## non-crystalline hafnium aluminum oxynitride (Al/(Hf+Al) = 0.14, N/(N+O) = 0.25)
ML-r²SCAN with HSE06's shift results
remark: a learned potential made the glass; this method failed a lab check
predicted Eg (Tauc): 3.87 eV

## SiGe(110) contacted by IrO2
ML-r²SCAN with HSE06 band edges results
remark: this method failed a lab check
n-SBH: 0.64 eV

## non-crystalline Ga0.16Ge0.06S0.78
ML-DFT-HSE06 results
remark: a learned potential made the glass
predicted band gap Eg excluding band-tail states: 2.46 eV

## zinc indium palladium sulfide (ZnInPd12S2) in R3m, #160, In–Zn exchange defect, charge: 0
ML-r²SCAN+rVV10 results
swap energy ΔE_swap for two nearby atoms: -0.01 eV

## cadmium beryllium selenide (Cd3BeSe4) in I-42m, #121
ML-r²SCAN+rVV10 results
ΔHf: -0.76 eV/atom

## Si(110) contacted by La4Rh3
ML-r²SCAN with HSE06 band edges results
remark: this method failed a lab check
n-SBH: 0.44 eV

## Nb2O5 in C2/m, W on Nb's site
ML-DFT-HSE06 results
remark: further charges may be stable
(1+/0) thermodynamic transition level above the valence band edge: 3.22 eV

## Na2AsTe2 in P212121, #19
ML-r²SCAN+rVV10 results
bulk modulus B0: 18.9 GPa

## intermetallic ZrSn2 in Fddd, #70
ML-DFT-r2SCAN results
remark: without LO-TO splitting
top zone-centre optical mode: 210 cm⁻¹

## non-crystalline Hf0.45Al0.24La0.24Nb0.07O1.795
ML-r²SCAN+rVV10 results
remark: a learned potential made the glass
modulus of elasticity in tension: 118 GPa

## scandium nickel silicide (Sc2Ni3Si2) in Fd-3m, #227
ML-DFT-r2SCAN results
free-carrier plasma frequency: 2.39 eV

## monolayer SnS on a NiSi2(111) electrode
ML-r²SCAN+rVV10 with HSE06 band edges results
remark: this method failed a lab check
n-SBH: 1.02 eV

## strontium cadmium sulfide (SrCd3S4) in Pm, #6
ML-DFT-r2SCAN results
remark: without LO-TO splitting
top zone-centre optical mode: 310 cm⁻¹

## MgCd4Se5 in R3m, Se on Cd's site, in the growth that favours it most
ML-r²SCAN+rVV10 with HSE06 band edges results
remark: further charges may be stable
defect formation energy with EF halfway between the VBM and CBM: 1.60 eV

## Ta2SbO7 in C2/c
ML-r²SCAN+rVV10 results
predicted band gap Eg: 2.06 eV

## β-Al0.25Ga1.75O3/β-Al0.75In0.5Ga0.75O3 on β-In0.25Ga1.75O3(010)
an ML model of a dielectric-dependent hybrid with spin–orbit coupling results
remark: this method failed a lab check
ΔEv (β-Al0.25Ga1.75O3 relative to β-Al0.75In0.5Ga0.75O3): 0.03 eV

## SiGe (Ge content 3.125%)/Al0.3125Ga0.6875As0.875P0.125 heterostructure (substrate: GaAs(001))
ML-HSE06 with spin–orbit coupling results
remark: this method failed a lab check
ΔEv (Si0.96875Ge0.03125 relative to Al0.3125Ga0.6875As0.875P0.125): 0.13 eV

## film of tetragonal Na3PaF8(001) on rhombohedral RbSmSe2(10-14)
ML-r²SCAN+rVV10 with HSE06 band edges results
remark: 4f levels left out
ΔEv (Na3PaF8 relative to RbSmSe2): -4.93 eV

## calcium bismuth vanadium oxide (CaBiVO5) in P21/c, #14, (100)-oriented surface
ML-DFT-r2SCAN results
VBM depth below vacuum: 6.83 eV

## intermetallic TiPt2 in Immm, #71, Pt–Ti exchange defect, charge: 0
ML-DFT-r2SCAN results
swap energy ΔE_swap for two nearby atoms: 1.70 eV

## Mo3(OH)I5 in C2/c, #15, T/K = 300
ML-DFT-r2SCAN results
isotopically pure lattice thermal conductivity: 1.48 W m-1 K-1

## monolayer Sb2Te3 on a NiSi2(110) electrode
ML-r²SCAN+rVV10 results
work of adhesion W_adh for rigid separation: 0.56 J/m^2

## film of rhombohedral B6P(10-11) on orthorhombic CaZrO3(010)
ML-r²SCAN+rVV10 with HSE06 band edges results
ΔEv (B6P relative to CaZrO3): 2.20 eV

## YHfN2F in P-3m1, #164
ML-DFT-r2SCAN results
ε_elec from r2SCAN: 5.80

## manganese molybdenum oxide (MnMoO4) in Cmcm, #63, (011)-oriented surface
ML-r²SCAN+U results
VBM depth below vacuum: 6.63 eV

## non-crystalline Ge0.31As0.41Te0.19Se0.09
ML-r²SCAN+rVV10 results
remark: a learned potential made the glass
density (d): 5.07 g cm⁻³

## K14Na7V3CrFe9O33 in Cmme, #67
ML-r²SCAN+U results
remark: without LO-TO splitting
top zone-centre optical mode: 864 cm⁻¹

## monolayer MoSe2 on a RuO2(110) electrode
ML-r²SCAN+rVV10 with HSE06 band edges results
remark: this method failed a lab check
n-SBH: 1.40 eV

## Im-3m Cr(111) on P21/c Bi2O3(010)
ML-r²SCAN+rVV10 results
remark: this method failed a lab check
W_sep: 2.59 J/m^2

## Cu3Ag3Sb3Te5S3 in Cm, #8
ML-DFT-HSE06 results
predicted band gap Eg: 0.00 eV

## Ge0.9375Sn0.0625/In0.0625Al0.8125Ga0.125As on InP(110)
ML-HSE06 with spin–orbit coupling results
remark: this method failed a lab check
ΔEc (In0.0625Al0.8125Ga0.125As relative to Ge0.9375Sn0.0625): 0.73 eV

## GaSb/GaAsSb (Sb content 93.75%) heterostructure (substrate: GaSb(001))
ML-HSE06 with spin–orbit coupling results
remark: this method failed a lab check
ΔEc (GaAs0.0625Sb0.9375 relative to GaSb): -0.10 eV